Estimated by a model fitted to DFT

At the estimated r2SCAN+rVV10 level, LaPb3 (110)/Sr2ZnN2 (110) (remark: this method failed a lab check: work of separation) shows a work of separation W_sep of 1.12 J m⁻².

At the estimated r2SCAN+rVV10 level, AlSb (111)B/SrMg2As2 (0001) shows a work of separation W_sep of 1.08 J m⁻².

According to estimated r2SCAN+rVV10, TbN (100)/PbSe (100) has a work of separation W_sep of 0.66 J m⁻².

According to estimated r2SCAN+rVV10, Zr9S2 (101)/KTbS2 (10-14) (remark: this method failed a lab check: work of separation) has a work of separation W_sep of 1.76 J m⁻².

At the estimated r2SCAN+rVV10 level, W (110)/NiSi2 (110) (remark: this method has passed no lab check, and failed one on pairs that react) shows a work of separation W_sep of 4.43 J m⁻².

At the estimated r2SCAN+rVV10 level, BaMoO3 (100)/YB2 (10-10) shows a work of separation W_sep of 3.99 J m⁻².

At the estimated r2SCAN+rVV10 level, TaN (10-10) [P-6m2]/Cs2S (100) (remark: this method failed a lab check: work of separation) shows a work of separation W_sep of 0.56 J m⁻².

According to estimated r2SCAN+rVV10, Pd3Te2 (110)/Ge (111) (remark: this method failed a lab check: work of separation) has a work of separation W_sep of 1.8 J m⁻².

At the estimated r2SCAN+rVV10 level, Pnma TiSi(210) on I4/mcm CuAl2(101) shows a work of separation W_sep of 2.49 J m⁻².

According to estimated r2SCAN+rVV10, Yb (100)/Sc4C3 (100) (remark: this method failed a lab check: work of separation) has a work of separation W_sep of 1.85 J m⁻².

At the estimated r2SCAN+rVV10 level, Y3Ge4 (001)/tetragonal MoO2 (100) shows a work of separation W_sep of 1.8 J m⁻².

At the estimated r2SCAN+rVV10 level, Zr3Al3C5 (0001)/HfN (100) shows a work of separation W_sep of 1.86 J m⁻².